1. europium borate (110) surface [Imma]: ML-r2SCAN surface formation energy 0.75 J/m^2
2. GaPSe2S2 (010) surface [P222]: ML-r2SCAN surface formation energy 0.10 J/m^2